# A fitted model's guesses (not calculations)

[ML-DFT-HSE06] ZrGeO3 (C2/c): predicted bandgap energy = 3.61 eV
[ML-r²SCAN+rVV10] barium hafnium antimonide (BaHfSb2) (R-3m): shear elastic modulus = 31.5 GPa
[ML-DFT-HSE06] Be2Sn2As3P (C2), Ge replacing As (Ge_{As}) (remark: further charges may be stable): transition level ε(0/-) measured from the VBM = 0.21 eV
[ML-DFT-r2SCAN] lithium tin oxide (Li8SnO6) (R-3) (remark: without LO-TO splitting): maximum zone-center phonon frequency (no LO-TO splitting) = 668 cm⁻¹
[ML-r²SCAN+rVV10 with HSE06 band edges] Pmmn RuB2(110) on Fm-3m LiCl(100) (remark: this method failed a lab check): Schottky barrier height for electrons = 4.58 eV
[ML-r²SCAN+rVV10] Ba3Sr3SiCCl4 (Pmn21): m_h* = 1.10 m0
[ML-DFT-r2SCAN] Al2Si7C7N2 (Pmn21): isotopically pure average lattice thermal conductivity at 300 K (r2SCAN, BTE) = 254 W/mK
[ML-r²SCAN+rVV10] Be4As2S (P42/nmc): predicted bandgap energy = 1.07 eV